In place of calculations or measurements, all entries below give a machine-learned model's estimate of what the named method would yield. Some random noise has been added.

The entry for a dopant-vacancy complex of composition Bi2Ga2V in germanium records the ML-HSE06 total binding energy (energy released on assembling the neutral cluster from isolated neutral defects) as 4.40 eV.
Using ML-r2SCAN, we find that the work of separation after relaxation for the interface between CuAu(101) and anti-CdI2-type Nb2C(01-11) containing Cl at an areal density of 5.6 nm^-2 (remark: not checked against measurements) is about 0.2 J/m².
Note that the ML-HSE06 pairing energy (isolated neutral defects minus neutral pair, positive if bound) for the F interstitial paired with the Ca_Al substitutional defect at nearest-neighbour distance in θ-Al2O3 is 1.4 eV.
For one Ge atom in place of a host W atom and substitutional Al on the W site on neighbouring sites in bulk 2H-WSe2 (remark: all defects neutral), the binding energy expected from ML-HSE06 is 0.7 eV.
This section concerns Zn on the Si sublattice in the interfacial region of WGe2/Si(111) (remark: an idealized interface), whose solute segregation energy (energy with the dopant at its preferred interface site less that with it in the semiconductor) in ML-r2SCAN is -1.8 eV.
